# Values estimated by a neural network for real and hypothetical materials

Ta$_{2}$WMo$_{2}$O$_{14}$ in C2/m was studied in ML-r²SCAN+rVV10, where its cohesive energy (E$_{coh}$) equals 6.57 eV per atom. Within ML-DFT (r2SCAN), Ni$_{2}$IrInB in P4/mmm is found to have an unscreened free-electron (Drude) plasma energy of 4.01 eV. Within ML-DFT (r2SCAN), Ba4In3Cu5S11 in P-1 is found to have a v$_{m}$ of 2.55 km s⁻¹. MnV$_{2}$Se$_{4}$S$_{2}$ in Cm was studied in ML-DFT (r2SCAN), where its E(lowest non-FM order) − E(FM) equals -2 meV per magnetic atom. ordered Sr$_{0.5}$Ca$_{0.5}$CdS$_{2}$ in I-42m was studied in ML-r²SCAN + spin-orbit coupling, where its E$_{g}$ (r2SCAN+SOC) equals 2.22 eV. Ca$_{7}$Ti(BO$_{3}$)$_{6}$ in R-3 was studied in ML-DFT (r2SCAN), where its ΣI_IR equals 30032 km/mol. Li$_{3}$Ba$_{2}$PuS$_{6}$ in C2/m was studied in ML-DFT (r2SCAN), where its estimated direct gap E$_{g}$^dir equals 0.83 eV. CdI$_{2}$ in P-3m1 (temp. 300 K) was studied in ML-r²SCAN+U+rVV10, where its 100 × κ$_{C}$/(κ$_{P}$ + κ$_{C}$) equals 9.6.